Estimates from a network trained on simulations:

Calculations on Sr<sub>0.5</sub>Pb<sub>0.5</sub>SnO<sub>3</sub>/PbHfO<sub>3</sub>, strained to GdScO<sub>3</sub> (001) with an ML model of a dielectric-dependent hybrid+SOC (remark: this method failed a lab check) yield a valence band offset E<sub>v</sub>(Sr<sub>0.5</sub>Pb<sub>0.5</sub>SnO<sub>3</sub>) − E<sub>v</sub>(PbHfO<sub>3</sub>) of -0.26 eV.